formula & symmetry & method & enthalpy of formation [eV/atom] \\
\hline
LaRuC2 & Cmcm & ML-r²SCAN & -0.2 \\
SnRuGe6 & Cmmm & ML-r²SCAN & 0.1 \\
RaAlInSb4TeSe9 & P-1 & ML-r²SCAN+rVV10 & -0.7 \\
AcWO4Br & Pc & ML-r²SCAN+U & -2.8 \\
AgYSnSe4 & Cm & ML-r²SCAN+rVV10 & -0.9 \\
Rh2PdZn3 & Cmmm & ML-r²SCAN & -0.5 \\
CuMgTi(VO4)3 & R3c & ML-r²SCAN & -2.4 \\
VTcSi4 & P6422 & ML-r²SCAN & -0.5 \\
Mg14WCu & Cmmm & ML-r²SCAN & 0.1 \\
Ca3Y2S6 & C2/m & ML-r²SCAN & -2.4 \\
Ti5HfZn4 & P4/mmm & ML-r²SCAN & -0.2 \\
NiPtCu2 & C2/m & ML-r²SCAN & -0.1 \\
Ag2Zn2VS2Cl2 & I-4m2 & ML-HSE06 & -0.8 \\
Sr2ZnGa5 & Cmcm & ML-r²SCAN & -0.4 \\
Si15MnS32 & I4 & ML-HSE06 & -0.6 \\
Mg3FeSiHg9Rh2 & I4/mmm & ML-r²SCAN & -0.1 \\
Na2NiCl5 & I4mm & ML-r²SCAN+U+rVV10 & -1.3 \\
Ta6TeGe & Pm-3 & ML-r²SCAN & -0.1 \\
CuIn15O24 & R-3 & ML-r²SCAN & -1.7 \\
CrZrSe3 & Pm & ML-r²SCAN & -1.2 \\
VWO3 & P-1 & ML-r²SCAN+U & -2.1 \\
NaCd2AuS4 & Cmmm & ML-r²SCAN+rVV10 & -0.6 \\
Ca2MnFe2 & Immm & ML-r²SCAN & 0.2 \\
ScTa2Nb2Ni2Pt5Au3 & P-3m1 & ML-r²SCAN & -0.6 \\